# Surrogate-model predictions

formula & space group & functional & remark & estimated electronic band gap [eV] \\
\hline
SnZnK$_{2}$TeS$_{3}$ & Cm, #8 & ML-r²SCAN & - & 1.75 \\
C$_{11}$H$_{12}$ClFN$_{2}$O$_{2}$ & P$\bar{1}$, #2 & ML-r2SCAN+rVV10 & - & 3.20 \\
TiAl3Ga3SiSn & P6/mmm & ML-r²SCAN & - & 0.00 \\
CsAsS$_{2}$ & P2$_{1}$/c, #14 & ML-r2SCAN+rVV10 & - & 2.03 \\
Ga$_{6}$Al & Cmcm, #63 & ML-r²SCAN & - & 0.00 \\
Pt$_{4}$La$_{5}$ & C2/m, #12 & ML-r²SCAN & - & 0.00 \\
Pt$_{2}$PdMg$_{6}$ & Immm, #71 & ML-r²SCAN & - & 0.00 \\
MgF$_{2}$ (magnesium fluoride) & P3$_{1}$21, #152 & ML-r²SCAN & - & 7.43 \\
Sn3Mn2V3N12 & P21/m & ML-r2SCAN+U & - & 0.00 \\
B2 dysprosium antimonide & - & ML-GGA-PBEsol & 4f levels left out & 0.00 \\
Ga$_{2}$HfO$_{5}$ & Pbcn, #60 & ML-r²SCAN & - & 3.95 \\
ErRa$_{2}$O$_{3}$Cl & P4/nmm, #129 & ML-r²SCAN & 4f levels left out & 3.97 \\